# A fitted model's guesses for known or invented materials (not first-principles results)

Within ML-r²SCAN, a neutral vacancy on the nitrogen sublattice (VN) in HfNRu$_2$ (I4/mmm, no. 139) is found to have a change of the net moment by a vacancy of 0.002 μB. Within ML-r²SCAN, a neutral N vacancy in Ti4V3MoN8 (R-3m) is found to have a change of the net moment by a vacancy of 0.026 μB.